Wherever a method is named below, the value is a machine-learned estimate of what it would give, not a calculation or measurement. Some random noise has been added.

The relaxed work of separation (impurity left on the energetically preferred surface) obtained with estimated DFT-r2SCAN for an interface holding 12.1 atoms of carbon per square nanometre between molybdenum(110) and zirconia(210) (polar orthorhombic hafnia structure) (remark: not checked against measurements) is 1.2 J/m2.
Checked the estimated r2SCAN+rVV10 relaxed film-substrate work of separation for magnesium(0001) on B-terminated scandium diboride (11-21) (aluminium diboride type) with 8.0e14 atoms/cm² of hydrogen trapped beneath the film (remark: this method has passed no lab check, and failed one on pairs that react) and got 1.75 J/m2.
The table lists the estimated DFT-HSE06 pairing energy for neutral pair from neutral constituents (positive means attraction) for a nearest-neighbor Pt_Ge–W_Ge pair in α-Ge as 0.5 eV.
Estimated DFT-HSE06 | the defect in silicon-I made by adding one aluminum atom in an interstitial position to a single S4V defect | interstitial detachment energy (cost of moving the added interstitial far from the cluster, all species neutral) | 1.1 eV
The estimated DFT-r2SCAN value of the relaxed work of adhesion for an overlayer of lithium(110) on zinc oxide (10-10) (wurtzite type) with 6.0 atoms of sulfur per square nanometre at the buried interface (remark: not checked against measurements) is about 1.5 J/m2.
For the pairing energy for neutral pair from neutral constituents (positive means attraction) of As on Ge's site next to interstitial Na in diamond-cubic Ge (Fd-3m), estimated DFT-HSE06 yields 0.17 eV.
This section concerns a film of silver(001) on vanadium carbide (001) (rock salt type) with 5.2 atoms/nm² of sulfur at the interface (remark: this method has passed no lab check, and failed one on pairs that react), whose work of separation after relaxation in estimated r2SCAN+rVV10 is 0.9 J/m2.
Using estimated DFT-HSE06, we find that the binding energy (positive if they attract) (between neutral defects) for Na<sub>B</sub>-Co<sub>i</sub> in c-boron nitride is 6.4 eV.
Density functional theory with estimated DFT-HSE06 puts the binding energy (positive if they attract) (between neutral defects) for a defect pair of vanadium at an interstitial site and Ta at an interstitial site in Si at about 1.10 eV.
Note that the estimated DFT-r2SCAN relaxed work of adhesion for the silver(111)/dinickel boride (112) (CuAl2 type) interface after the addition of an amount of boron equivalent to 0.32 ML (remark: not checked against measurements) is about 1.99 J/m2.
Method: estimated DFT-HSE06; property: binding energy (positive if they attract) (between neutral defects); structure: O on N's site next to interstitial Cu in BN (F-43m); value: about 2.0 eV.
The E$_{b}$ (neutral pair from neutral constituents, isolated defects minus complex) that estimated DFT-HSE06 assigns to a C atom occupying an O lattice site next to a C atom occupying an O lattice site in sinoite (Si$_{2}$N$_{2}$O) is 3.35 eV.
If estimated r2SCAN+rVV10 is used for the titanium nitride (001)-on-zirconia(210) (polar orthorhombic hafnia structure) interface carrying a sheet density of 7.8e14 carbon atoms per cm² (remark: this method failed a lab check: a work of adhesion's change between two substrates), the resulting work of separation after relaxation is 0.9 J/m2.
The E_b (energy released on pairing) for neutral pair from neutral constituents obtained with estimated DFT-HSE06 for a Sb vacancy neighboring Nb at the Ga position in zincblende GaSb is 1.9 eV.
Q: What is the estimated r2SCAN+rVV10 relaxed separation energy per unit area for a layer of silver(001) on a substrate of silica(0001) (quartz structure) with 7.8 atoms/nm² of boron sandwiched between them (remark: this method failed a lab check: a work of adhesion's change between two substrates)? A: about 0.34 J/m2.
Density functional theory with estimated DFT-HSE06 puts the interstitial detachment energy (cost of moving the added interstitial far from the cluster, all species neutral) for a dopant-vacancy complex of composition Ge2V in Si with an interstitial tantalum atom attached at 3.1 eV.
Method: estimated r2SCAN+rVV10; property: relaxed work of separation (cost per unit area of detaching the film, with the impurity on the more favourable face); structure: AgMg(110)/molybdenum monoboride (112) (α-MoB type) with boron at an areal density of 2.6 nm^-2 between film and substrate (remark: this method has passed no lab check, and failed one on pairs that react); value: 2.6 J/m2.
The entry for rhenium trioxide (110) (rhenium trioxide type) coated with iridium(001), with 9.3e14 atoms/cm² of hydrogen at the boundary (remark: not checked against measurements) records the estimated DFT-r2SCAN relaxed film-substrate work of separation as 0.24 J/m2.
